compound  method  remark  work of separation [J m-2]
BaWO4(001) (scheelite structure) with a CuAu(101) overlayer  ML-r²SCAN+rVV10  this method failed a lab check  0.54
Pd(111) on ZrSiO4(100) (zircon structure)  ML-r²SCAN+rVV10  this method failed a lab check  1.00
Al-ended Ta2AlC(0001) (211 MAX structure) with a Ca(111) overlayer  ML-r²SCAN+rVV10  this method failed a lab check  1.96
Y2Si2O7(111) (thortveitite structure) with a Sr(001) overlayer  ML-r²SCAN+rVV10  this method failed a lab check  0.83
WSi2(101) (molybdenum disilicide structure) with a Pt3Sn(111) overlayer  ML-r²SCAN+rVV10  this method failed a lab check  3.44
Pt(111) on B-ended Mo2B(001) (CuAl2 structure)  ML-r²SCAN+rVV10  this method failed a lab check  4.52
LiCl(001) (rock salt structure) with an Y(0001) overlayer  ML-r²SCAN+rVV10  this method failed a lab check  0.46
W2C(101) (ζ-Fe2N structure) with a Ni(001) overlayer  ML-r²SCAN+rVV10  this method failed a lab check  4.49
Y2Si2O7(111) (thortveitite structure) with an Au(111) overlayer  ML-r²SCAN+rVV10  this method failed a lab check  0.64
Pt(001) on Ti-ended Ti2SC(0001) (211 MAX structure)  ML-r²SCAN+rVV10  this method failed a lab check  6.10
TaN(10−10) (tungsten carbide structure) with a CuPd(110) overlayer  ML-r²SCAN+rVV10  this method failed a lab check  2.29
Bi(0001) on PtSi(011) (MnP structure)  ML-r²SCAN+rVV10  this method failed a lab check  0.93
ReB2(11−20) (rhenium diboride structure) with a K(110) overlayer  ML-r²SCAN+rVV10  this method failed a lab check  1.44
LiF(110) (rock salt structure) with a Pb(111) overlayer  ML-r²SCAN+rVV10  this method failed a lab check  0.32
ZnWO4(010) (wolframite structure) with an Ag(111) overlayer  ML-r²SCAN+rVV10  this method failed a lab check  0.65
CuZn(110) on MoO2(010) (tugarinovite structure)  ML-r²SCAN+rVV10  this method failed a lab check  0.94